Estimates, from a fitted model

# ML-estimated lattice constant a [Å]; ML-estimated total thermal conductivity [W m⁻¹ K⁻¹]; ML-estimated melting point [kelvin]; ML-estimated formation enthalpy [eV/atom]
P63/mmc GdMg2Tm9, 7.0 7.0 1336 -0.09
I41/amd Sm4Si2Se3O7, 9.6 2.6 1929 -3.1
P4/nmm AsDy0.79Ho0.21OZn, 3.98 2.3 1811 -2.0
P4/mmm Ba2O9Ru5, 5.60 3.7 1573 -1.6
P4/mbm Gd2YbPt2, 8.2 11 1691 -1.0
P63 Nd3NiInO7, 7.8 1.8 2139 -2.9
P-421m MnEu2Ge2Se6O, 9.4 1.0 1168 -1.3
F-43m YMg0.9As0.1Cu4, 7.4 32 1172 -0.26
I4/mmm Mn2SnAs2, 3.97 2.9 1136 -0.27
P63/mmc SmTe2, 4.36 16 1657 -1.4
P63/mmc Y0.96Rh0.04SF, 4.20 3.7 1873 -3.3
I4/mmm Cs2GeCl4I2, 9.7 0.48 665 -1.4
P4/nmm RhSeF, 3.90 6.6 1186 -1.1
I41/amd NdYbGe2, 5.76 9 1666 -0.9
R-3c Ba3CuRhO6, 10.6 1.4 1581 -2.1
P-62m HfGePd0.2Rh0.8, 7.2 5.4 1970 -0.9